La0.5Bi0.5Al0.5Sc0.5O3–Sr0.5Pb0.5Zr0.75Ti0.25O3 heterointerface, coherently strained to (001)-oriented K0.5Ag0.5NbO3
functional: an ML model of a dielectric-dependent hybrid + spin-orbit coupling
remark: this method failed a lab check
electron barrier from the first layer into the second: -0.12 eV

amorphous La52Si42Mg6 oxide
functional: ML-r²SCAN
remark: a learned potential made the glass
formation energy: -3.39 eV/atom

Zn (0001) bonded to ZnTiO3 (10−14) (ilmenite type)
functional: ML-r2SCAN+rVV10 with HSE06 band edges
electron barrier: 0.90 eV

orthorhombic MnAg2SiSe2S2 (space group Fmm2, no. 42)
functional: ML-r²SCAN
predicted band gap: 1.47 eV